Rough figures, taken from calculations and perturbed at random

Calculations on the complex formed by Y at the Al position and Zr at the Al position in wurtzite AlN with approximate HSE yield a (0/-) defect level above the top of the valence band of 5.01 eV.

Calculations on the complex formed by La at the Zr position and H in an interstitial position in ordered Hf0.5Zr0.5O2 (space group Pc) (chemically ordered alloy) with approximate HSE yield a (0/2-) defect level above the top of the valence band of 4.3 eV.

With approximate HSE, we obtain for the complex formed by In at the Ga position and H in an interstitial position in beta-Ga2O3 (space group C2/m) (remark: at or just beyond a band edge in HSE06) a (+/-) defect level above the top of the valence band of 4.17 eV.

With approximate HSE, we obtain for the complex formed by S at the O position and a Zn vacancy in zincite (ZnO) (remark: S_O–v_Zn can rearrange into a lower defect) a (+/0) defect level above the top of the valence band of 1.18 eV.

With approximate HSE, we obtain for the complex formed by substitutional Bi and substitutional Zn in c-Si a (0/-) defect level above the top of the valence band of -0.17 eV.

With approximate HSE, we obtain for the complex formed by In at the Sn position and N at the O position in alpha-SnO (space group P4/nmm) a (-/2-) defect level above the top of the valence band of -0.02 eV.

Calculations on F at the O position in wurtzite BeO with approximate HSE (remark: some electrons of F_O(-3) may be the host's own) yield a (-/3-) defect level above the top of the valence band of 8.98 eV.

Calculations on the complex formed by Cd at the Ga position and a P vacancy in zinc-blende GaP with approximate HSE yield a (2+/0) defect level above the top of the valence band of 0.28 eV.

Calculations on the complex formed by Mg at the Hf position and Mg at the Hf position in monoclinic HfO2 (space group P21/c) with approximate HSE (remark: the host may rearrange around Mg_Hf–Mg_Hf(0); the host may rearrange around Mg_Hf–Mg_Hf(-1)) yield a (0/-) defect level above the top of the valence band of 1.11 eV.

Calculations on the complex formed by Mg at the Zr position and Ti at the Zr position in monoclinic ZrO2 with approximate HSE (remark: the host may rearrange around Mg_Zr–Ti_Zr(+2); the host may rearrange around Mg_Zr–Ti_Zr(+1)) yield a (2+/+) defect level above the top of the valence band of 0.65 eV.

Calculations on the complex formed by Ge at the La position and Zr at the La position in hexagonal La2O3 (space group P-3m1) with approximate HSE (remark: the host may rearrange around Ge_La–Zr_La(+3)) yield a (3+/2+) defect level above the top of the valence band of -0.15 eV.

With approximate HSE, we obtain for the complex formed by Te at the As position and an As vacancy in zinc-blende GaAs (space group F-43m) (remark: the host may rearrange around Te_As–v_As(0); Te_As–v_As can rearrange into a lower defect) a (2+/0) defect level above the top of the valence band of 1.08 eV.

With approximate HSE, we obtain for the complex formed by a C antisite on the Si site and a Si vacancy in 3C-SiC (remark: C_Si–v_Si(+1) can rearrange into a lower defect; C_Si–v_Si can rearrange into a lower defect) a (+/0) defect level above the top of the valence band of -0.16 eV.

With approximate HSE, we obtain for the complex formed by C at the O position and F at the O position in corundum (Al2O3) (remark: C_O–F_O(+5) may not be converged; C_O–F_O(+4) may not be converged; the host may rearrange around C_O–F_O(+5)) a (5+/4+) defect level above the top of the valence band of 0.98 eV.

With approximate HSE, we obtain for H in an interstitial position in molybdenite (MoS2) (space group P63/mmc) a (0/-) defect level above the top of the valence band of 1.57 eV.

With approximate HSE, we obtain for the complex formed by F at the O position and Zr at the Y position in cubic Y2O3 (space group Ia-3) a (+/0) defect level above the top of the valence band of 4.28 eV.